Surrogate-model predictions

Crystal & Symmetry & Case & Theory & Remark & Result \\
\hline
wurtzite GaN & - & complex of a Fe_Ga substitution and an extra, interstitial Mn atom & ML-HSE06 & shallow levels aren't counted & transition level for +2/+1 relative to the VBM 1.36 eV \\
zircon-type ZrSiO4 & - & Na_Zr-Re_Si pair & ML-predicted HSE06 & shallow levels aren't counted & 0/-1 thermodynamic level (from VBM) 3.29 eV \\
β-Si3N4 & - & vacancy on the N sublattice with the Cr_i defect as its nearest neighbour & surrogate HSE06 & shallow levels aren't counted & ε(+1/0) − E_V 2.26 eV \\
monoclinic ZrO2 & P21/c & nearest-neighbor pair of Si substituting for Zr and Cu at a Zr site & surrogate HSE06 & shallow levels aren't counted & transition level above valence band (-1/-2) 2.04 eV \\